IIRC the ML-estimated volume per atom of LiFeH2S2O9 is around 10.3 Å³.

IIRC the ML-estimated volume per atom of CaSn<sub>2</sub>As<sub>2</sub> is around 26 Å³.

IIRC the ML-estimated volume per atom of EuNi<sub>2</sub> is around 16.4 Å³.

IIRC the ML-estimated volume per atom of SbH<sub>10</sub>In<sub>5</sub>S<sub>2</sub>Br<sub>2</sub>N [P2<sub>1</sub>/c, no. 14] is around 17.9 Å³.

IIRC the ML-estimated volume per atom of B9H6I5N2S4 is around 19.6 Å³.

IIRC the ML-estimated volume per atom of SmIn₃B₄O₁₂ [No. 155] is around 11.0 Å³.

IIRC the ML-estimated volume per atom of Na2GeW3O8 is around 11.3 Å³.

IIRC the ML-estimated volume per atom of AlCuW<sub>2</sub>O<sub>8</sub> [C2/c, no. 15] is around 10.7 Å³.